Properties predicted by machine learning for real and hypothetical materials:

With ML-r2SCAN meta-GGA, we obtain for cubic Co5N (Pm-3m) a formation energy per atom of 0.11 eV per atom.
With ML-r2SCAN meta-GGA, we obtain for monoclinic Y2TiO5(O2) (P21/m) (300 K) a lattice thermal conductivity κ_pure of isotopically pure material of 5.0 W/m·K.